Machine-learning estimates, not calculations

Within estimated r2SCAN+rVV10, an Al (111) [Fm-3m]/SrNb4O6 (001) [P4/mmm] stack is found to have an interfacial work of separation of 0.94 J/m2. Within estimated r2SCAN+rVV10, an Y2BiO2 (103) [I4/mmm]/CaTi2O4 (001) [Cmcm] stack is found to have an interfacial work of separation of 1.39 J/m2. Within estimated r2SCAN+rVV10, Pm-3m ErMg(110) on Fd-3m NdPt2(100) is found to have an interfacial work of separation of 3.17 J/m2. an Ar (111) [Fm-3m]/Ca3VN3 (010) [Cmcm] stack was studied in estimated r2SCAN+rVV10, where its interfacial work of separation equals 0.16 J/m2. a GaAs (110) [F-43m]/TiS3 (001) [P21/m] stack was studied in estimated r2SCAN+rVV10, where its interfacial work of separation equals 0.23 J/m2. Within estimated r2SCAN+rVV10, a Tc (10-10) [P63/mmc]/Ir2P (110) [Fm-3m] stack is found to have an interfacial work of separation of 4.32 J/m2. Within estimated r2SCAN+rVV10, Pm-3m ThRh3(111) on P-6m2 NbN(10-10) is found to have an interfacial work of separation of 2.76 J/m2. a ScPd3 (111) [Pm-3m]/TiSe2 (0001) [P-3m1] stack was studied in estimated r2SCAN+rVV10, where its interfacial work of separation equals 1.55 J/m2. an In (101) [I4/mmm]/GaN (110) [F-43m] stack was studied in estimated r2SCAN+rVV10 (remark: this method failed a lab check: work of separation), where its interfacial work of separation equals 1.28 J/m2. a NdPt2 (100) [Fd-3m]/Co2FeAl (100) [Fm-3m] stack was studied in estimated r2SCAN+rVV10, where its interfacial work of separation equals 3.81 J/m2. a Tl (10-10) [P63/mmc]/InI (001) [Cmcm] stack was studied in estimated r2SCAN+rVV10 (remark: this method failed a lab check: work of separation), where its interfacial work of separation equals 0.44 J/m2. Within estimated r2SCAN+rVV10, P21/m PbTi3O7(001) on P63/m Si3N4(0001) is found to have an interfacial work of separation of 2.45 J/m2. Within estimated r2SCAN+rVV10, a HfRu (100) [Pm-3m]/GaAs (110) [F-43m] stack (remark: this method failed a lab check: work of separation) is found to have an interfacial work of separation of 2.95 J/m2. a MgAu (110) [Pm-3m]/PrPt2 (110) [Fd-3m] stack was studied in estimated r2SCAN+rVV10, where its interfacial work of separation equals 2.46 J/m2. a ZrRh3 (110) [Pm-3m]/YGe (001) [Cmcm] stack was studied in estimated r2SCAN+rVV10, where its interfacial work of separation equals 3.87 J/m2. Within estimated r2SCAN+rVV10, a TaC (100) [Fm-3m]/Nb3Au (110) [Pm-3n] stack is found to have an interfacial work of separation of 3.54 J/m2. I41/amd CaCrO4(100) on Fm-3m ZrO2(111) was studied in estimated r2SCAN+rVV10, where its interfacial work of separation equals 0.93 J/m2. Fm-3m Al(100) on F-43m ZrCoBi(110) was studied in estimated r2SCAN+rVV10 (remark: this method failed a lab check: work of separation), where its interfacial work of separation equals 2.2 J/m2. a ZrRu (110) [Pm-3m]/GaN (110) [F-43m] stack was studied in estimated r2SCAN+rVV10 (remark: this method failed a lab check: work of separation), where its interfacial work of separation equals 3.86 J/m2. Within estimated r2SCAN+rVV10, Ir (111) in contact with Nb2C (0001) (anti-CdI2 type) (remark: this method has passed no lab check, and failed one on pairs that react) is found to have an interfacial work of separation of 6.17 J/m2. Within estimated r2SCAN+rVV10, a Pt2Si (101) [I4/mmm]/CaO (100) [Fm-3m] stack (remark: this method failed a lab check: work of separation) is found to have an interfacial work of separation of 1.1 J/m2. Within estimated r2SCAN+rVV10, a Ni3Sn4 (100) [C2/m]/BaMoO3 (100) [Pm-3m] stack is found to have an interfacial work of separation of 1.92 J/m2. Pm-3m VIr3(111) on Pm-3m ScRh3(111) was studied in estimated r2SCAN+rVV10, where its interfacial work of separation equals 5.57 J/m2. Within estimated r2SCAN+rVV10, an YSb (100) [Fm-3m]/KLaS2 (10-14) [R-3m] stack (remark: this method failed a lab check: work of separation) is found to have an interfacial work of separation of 1.02 J/m2.